Crystal & Symmetry & Theory & Estimated VBM–CBM gap [eV] \\
\hline
InAuTi6 & #200 & ML-DFT-r2SCAN & 0.00 \\
GaAu3Ag12 & #123 & ML-DFT-r2SCAN & 0.00 \\
Bi3Li4 & #139 & ML-vdW-DF3-opt2 & 0.00 \\
HfCuB & Cmcm & ML-DFT-r2SCAN & 0.00 \\